Surrogate-model predictions

hexagonal GaN, nearest-neighbor pair of a N atom at an interstitial site and Cl replacing a N atom
functional: surrogate HSE06
remark: shallow levels aren't counted
transition level for +3/+1 relative to the VBM: 0.26 eV

4H-SiC in P63mc, Al_Si-Co_i complex
functional: ML-estimated HSE06
binding energy (positive if they attract) (Al_Si(-1) + Co_i(+1) → Al_Si–Co_i(0)): 0.78 eV

rhombohedral LaAlO3, F at a site normally held by O immediately neighbouring P substituting for O
functional: ML-HSE06
binding energy of the pair in charge state +2: 0.15 eV

Hf0.5Zr0.5O2 in hafnia's polar orthorhombic form, with Hf and Zr in alternate (001) planes, complex of the Li_i defect and the V_Hf defect at nearest-neighbour separation
functional: estimated HSE06
remark: shallow levels aren't counted
+1/0 level relative to the VBM: 1.36 eV

beta-Si3N4 in P63/m, Ag_Si-O_i pair
functional: ML-estimated HSE06
binding energy with the Fermi level at the conduction band's bottom: -1.62 eV

Si2N2O in Cmc21, C at a site normally held by N directly beside Ta on the Si sublattice
functional: estimated HSE06
remark: shallow levels aren't counted
transition level above valence band (+1/0): 1.2 eV

antiferrodistortive SrTiO3, nearest-neighbor pair of substitutional Si on the Ti sublattice and Li on the Ti site
functional: ML-HSE06
remark: shallow levels aren't counted
transition level above valence band (-1/-3): 1.14 eV

ZnS in F-43m, scandium hopping via vacancies, zinc-blende, on Zn's site, paired with a vacancy of Zn, charge -1
functional: ML-predicted r2SCAN
kinetic barrier to long-range diffusion: 1.39 eV